Machine-learning estimates, not calculations

HfO2, diffusing Cr interstitials with charge +2, polar orthorhombic | surrogate HSE06 | rate-limiting migration barrier 2.75 eV